formula, symmetry, method, result
La2AsTe, P63/mmc, ML-DFT (r2SCAN), direction-averaged coefficient of linear thermal expansion (CLTE) at room temperature 10.4 ×10⁻⁶ K⁻¹
triclinic scandium cobalt tin antimonide (Sc2Co4SnSb), "P1, #1", "ML-r2SCAN, quasi-harmonic to first order", αV/3 at room temperature (r2SCAN) 11.6 ×10⁻⁶ K⁻¹
trigonal Li7Sb3P6O21, "P3m1, #156", "ML-r2SCAN, quasi-harmonic to first order", αV/3 at room temperature (r2SCAN) 11.3 ×10⁻⁶ K⁻¹
ZrSb, Fm-3m, ML-DFT (r2SCAN), direction-averaged coefficient of linear thermal expansion (CLTE) at room temperature 9.6 ×10⁻⁶ K⁻¹
cubic Cr-Cu compound CrCu7, "Fm-3m, #225", "ML-r2SCAN, quasi-harmonic to first order", αV/3 at room temperature (r2SCAN) 15.0 ×10⁻⁶ K⁻¹
Mn3Pd2, Pmmm, "ML-r2SCAN, quasi-harmonic to first order", αV/3 at room temperature (r2SCAN) 13.4 ×10⁻⁶ K⁻¹
Eu3InHg6PdPt3, I4/mmm, ML-DFT (r2SCAN), direction-averaged coefficient of linear thermal expansion (CLTE) at room temperature 17.4 ×10⁻⁶ K⁻¹
rhombohedral Mn2Cr3GaTe9S2, "R-3m, #166", "ML-r2SCAN, quasi-harmonic to first order", αV/3 at room temperature (r2SCAN) 11.4 ×10⁻⁶ K⁻¹
tetragonal Fe4SiAs2, "I4/mcm, #140", ML-r2SCAN+rVV10, direction-averaged coefficient of linear thermal expansion (CLTE) at room temperature 13.5 ×10⁻⁶ K⁻¹
orthorhombic manganese boride (MnB), "Cmcm, #63", ML-DFT (r2SCAN), direction-averaged coefficient of linear thermal expansion (CLTE) at room temperature 7.3 ×10⁻⁶ K⁻¹
tetragonal Ga2SiSe, "I-42d, #122", ML-DFT (r2SCAN), direction-averaged coefficient of linear thermal expansion (CLTE) at room temperature 8.0 ×10⁻⁶ K⁻¹
Nb4GaSnC2, P-6m2, ML-DFT (r2SCAN), direction-averaged coefficient of linear thermal expansion (CLTE) at room temperature 7.3 ×10⁻⁶ K⁻¹
Sr2SiO4, P21/c, "ML-r2SCAN, quasi-harmonic to first order", αV/3 at room temperature (r2SCAN) 11.2 ×10⁻⁶ K⁻¹
PuOI, P4/nmm, "ML-r2SCAN, quasi-harmonic to first order", αV/3 at room temperature (r2SCAN) 17.1 ×10⁻⁶ K⁻¹
orthorhombic barium strontium yttrium sulfide (BaSrY2S5), "Pnma, #62", "ML-r2SCAN+rVV10, quasi-harmonic to first order", αV/3 at room temperature (r2SCAN) 12.4 ×10⁻⁶ K⁻¹
cubic cadmium telluride (CdTe), "F-43m, #216", "ML-r2SCAN, quasi-harmonic to first order", αV/3 at room temperature (r2SCAN) 4.9 ×10⁻⁶ K⁻¹
rhombohedral magnesium indium selenide (MgIn2Se4), "R-3m, #166", ML-r2SCAN+rVV10, direction-averaged coefficient of linear thermal expansion (CLTE) at room temperature 8.8 ×10⁻⁶ K⁻¹
TiV6WC8, R-3m, ML-DFT (r2SCAN), direction-averaged coefficient of linear thermal expansion (CLTE) at room temperature 6.8 ×10⁻⁶ K⁻¹
hexagonal scandium chromium germanide (ScCr6Ge6), "P6/mmm, #191", "ML-r2SCAN, quasi-harmonic to first order", αV/3 at room temperature (r2SCAN) 11.8 ×10⁻⁶ K⁻¹
cubic La-Zr-In compound La6Zr23In, "Fm-3m, #225", "ML-r2SCAN, quasi-harmonic to first order", αV/3 at room temperature (r2SCAN) 8.4 ×10⁻⁶ K⁻¹
cubic Sn-Fe compound Sn3Fe, "Pm-3n, #223", "ML-r2SCAN, quasi-harmonic to first order", αV/3 at room temperature (r2SCAN) 18.2 ×10⁻⁶ K⁻¹
cubic CN, "F-43m, #216", "ML-r2SCAN, quasi-harmonic to first order", αV/3 at room temperature (r2SCAN) 1.7 ×10⁻⁶ K⁻¹
rhombohedral rubidium barium tantalum oxide (RbBa3TaO6), "R-3c, #167", "ML-r2SCAN, quasi-harmonic to first order", αV/3 at room temperature (r2SCAN) 13.6 ×10⁻⁶ K⁻¹
monoclinic scandium tantalum chromium silicide (Sc3Ta6Cr9Si4), "Pm, #6", "ML-r2SCAN, quasi-harmonic to first order", αV/3 at room temperature (r2SCAN) 7.3 ×10⁻⁶ K⁻¹